Sr$_2$PdN (Cmcm), neutral N vacancy, μ_N at the N-rich limit by ML-DFT (r2SCAN) -> defect formation energy 0.94 eV